## Zn(0001) on YVO4(110) (zircon structure)
ML-r2SCAN+rVV10 results
remark: this method failed a lab check
separation work: 0.45 J/m²

## film of Be(0001) on GaPO4(01−12)
ML-r2SCAN+rVV10 results
remark: this method failed a lab check
separation work: 0.88 J/m²